Approximate values from a learned model for possibly hypothetical materials

| formula | symmetry | theory | α_h |
|---|---|---|---|
| tetragonal TlAg₂AlS₄ | No. 82 | ML-r²SCAN+rVV10 and r²SCAN | 1.07 |
| orthorhombic RbC₃O₃N₇ | No. 29 | ML-r²SCAN | 12.2 |
| ZnMg2Ga2N4 | Cm | ML-r²SCAN | 1.51 |
| Ca3Sb2 | P-3m1 | ML-r²SCAN+rVV10 and r²SCAN | 1.04 |
| KBeAsO4 | Pna21 | ML-r²SCAN | 8.3 |
| orthorhombic TaCu₂HOF₇ | No. 19 | ML-r²SCAN | 11.3 |
| trigonal Fr₃Bi₂Cl₉ | No. 164 | ML-r²SCAN+rVV10 and r²SCAN | 5.7 |
| monoclinic Sr₄Te₃S | No. 13 | ML-r²SCAN+rVV10 and r²SCAN | 1.80 |
| triclinic LuWO₄Br | No. 2 | ML-r²SCAN | 4.9 |
| LaCu6Ir3Se3S6 | P-1 | ML-r²SCAN | 0.54 |
| monoclinic Li₂Fe(CO₃)₂ | No. 14 | ML-r²SCAN | 11.9 |
| monoclinic Rb₂H₂Te | No. 15 | ML-r²SCAN | 9.0 |
| Y2Si3Se3N4 | P-421m | ML-r²SCAN | 2.01 |
| orthorhombic MgCd₃Te₄ | No. 38 | ML-r²SCAN+rVV10 and r²SCAN | 0.83 |
| hexagonal trizirconium tetranitride | No. 176 | ML-r²SCAN | 1.20 |
| triclinic YLaV₂O₈ | No. 1 | ML-r²SCAN | 6.0 |
| kesterite-type Cu₂MnGeS₄ | - | ML-r²SCAN | 0.43 |
| RaNa3Li10Fe3H21 | R3 | ML-r²SCAN | 13.9 |
| orthorhombic Bi₂MgO₄ | No. 64 | ML-r²SCAN | 3.8 |
| CaNaPO4 | Cmcm | ML-r²SCAN | 7.6 |
| tetragonal AgAlTeS₄ | No. 82 | ML-r²SCAN | 2.00 |
| monoclinic Nb₂ZnSO₉ | No. 8 | ML-r²SCAN | 6.3 |
| monoclinic KLi₃Si₂F₁₂ | No. 14 | ML-r²SCAN | 26.5 |
| triclinic La₄HfGeO₁₀ | No. 2 | ML-r²SCAN | 6.2 |
| triclinic Sr₂ZnC₆O₁₂ | No. 2 | ML-r²SCAN | 11.0 |
| chalcopyrite silver aluminum ditelluride | - | ML-r²SCAN+rVV10 and r²SCAN | 0.35 |
| triclinic zinc(II) bromide | No. 2 | ML-r²SCAN+rVV10 and r²SCAN | 4.0 |
| Na5Au3Hf4O12 | C2/m | ML-r²SCAN | 3.8 |
| tetragonal Y₂Si₃S₃N₄ | No. 113 | ML-r²SCAN | 2.39 |
| tetragonal TlSmMo₂O₈ | No. 126 | ML-r²SCAN | 6.3 |
| monoclinic PdSb₂O₆ | No. 15 | ML-r²SCAN | 3.8 |
| cubic Cs₂ZnFe(CN)₆ | No. 225 | ML-r²SCAN | 10.2 |